Estimated by a model fitted to DFT

## InGaZnO4 [P2/m, no. 10], Lu atom occupying a Zn lattice site adjacent to a Na atom occupying an In lattice site (Lu_Zn–Na_In), ordered arrangement of the alloy atoms
ML-predicted HSE06 results
binding energy (positive if they attract) (Lu_Zn(+1) + Na_In(0) → Lu_Zn–Na_In(+1)): 0.24 eV

## Si2N2O [Cmc21], Ti on Si's site next to interstitial H
ML-HSE06 results
binding energy (positive if they attract) (Ti_Si(-1) + H_i(-1) → Ti_Si–H_i(-2)): -0.16 eV

## wurtzite AlN [P63mc], Al on N's site next to Li on Al's site
ML-predicted HSE06 results
binding energy (positive if they attract) (Al_N(0) + Li_Al(-2) → Al_N–Li_Al(-2)): 0.9 eV

## Si, F interstitial adjacent to a Na interstitial (F_i–Na_i)
ML-predicted HSE06 results
binding energy (positive if they attract) (between neutral defects): 1.5 eV

## 2H-MoS2 [P63/mmc], Al on Mo's site next to Hf on Mo's site
surrogate HSE06 results
binding energy (positive if they attract) (Al_Mo(-2) + Hf_Mo(-1) → Al_Mo–Hf_Mo(-3)): -0.29 eV

## h-BN, F atom occupying a N lattice site adjacent to a H interstitial (F_N–H_i)
ML-HSE06 results
binding energy (positive if they attract) (F_N(0) + H_i(-1) → F_N–H_i(-1)): 1.22 eV

## MgO, In atom occupying a Mg lattice site adjacent to a P atom occupying a Mg lattice site (In_Mg–P_Mg)
ML-HSE06 results
binding energy (positive if they attract) (In_Mg(+1) + P_Mg(+3) → In_Mg–P_Mg(+4)): -0.96 eV

## GaN, Li atom occupying a Ga lattice site adjacent to a Sn atom occupying a Ga lattice site (Li_Ga–Sn_Ga)
surrogate HSE06 results
binding energy (positive if they attract) (Li_Ga(-1) + Sn_Ga(+1) → Li_Ga–Sn_Ga(0)): 0.63 eV

## zinc-blende Si0.5Ge0.5, Li atom occupying a Ge lattice site adjacent to a Li interstitial (Li_Ge–Li_i), ordered arrangement of the alloy atoms
surrogate HSE06 results
binding energy (positive if they attract) (Fermi level at mid-gap): 1.18 eV

## monoclinic HfO2 [P21/c], Li on Hf's site next to Sc on Hf's site
surrogate HSE06 results
binding energy (positive if they attract) (Fermi level at the host's own trapped hole's level): 0.61 eV

## Ge, substitutional O atom adjacent to a F interstitial (O_Ge–F_i)
surrogate HSE06 results
binding energy (positive if they attract) (Fermi level at mid-gap): 1.6 eV

## quartz (SiO2) [P3_221, no. 154], N interstitial adjacent to a Na interstitial (N_i–Na_i)
surrogate HSE06 results
binding energy (positive if they attract) (N_i(+2) + Na_i(+1) → N_i–Na_i(+3)): -1.6 eV

## alpha-Al2O3 [R-3c, no. 167], Li atom occupying an Al lattice site adjacent to a Be interstitial (Li_Al–Be_i)
estimated HSE06 results
binding energy (positive if they attract) (Li_Al(0) + Be_i(+2) → Li_Al–Be_i(+2)): 1.12 eV

## CuAu-I ordered In0.5Ga0.5As, Cd atom occupying a Ga lattice site adjacent to a Zn atom occupying an In lattice site (Cd_Ga–Zn_In), ordered arrangement of the alloy atoms
surrogate HSE06 results
binding energy (positive if they attract) (Cd_Ga(-1) + Zn_In(-1) → Cd_Ga–Zn_In(-2)): -0.28 eV

## HfSiO4 [I41/amd], C on Hf's site next to Se on O's site
estimated HSE06 results
binding energy (positive if they attract) (C_Hf(-1) + Se_O(0) → C_Hf–Se_O(-1)): 2.28 eV

## cubic Sc2O3, S atom occupying an O lattice site adjacent to a Se atom occupying an O lattice site (S_O–Se_O)
ML-predicted HSE06 results
binding energy (positive if they attract) (S_O(0) + Se_O(0) → S_O–Se_O(0)): 0.34 eV